Estimates, from a fitted model

# ML-estimated total thermal conductivity [W m⁻¹ K⁻¹]; ML-estimated highest Γ-point phonon frequency [cm⁻¹]; ML-estimated Debye temperature θ_D [kelvins]
Ba1 H4 O6 S1 = 1.08, 2941, 292
Na3Y3Tl2F14 = 1.25, 439, 300
B6 Co21 N2 = 6.6, 709, 444
Ge1 Pb1 Se3 = 0.64, 304, 165
Br9 Ga2 K3 = 0.55, 275, 133
Li2 Mg1 Si1 = 3.78, 389, 566
Co1 Sb1 Sc1 = 4.63, 268, 343
Cr3 Se2 Si3 Te9 V1 = 1.10, 481, 211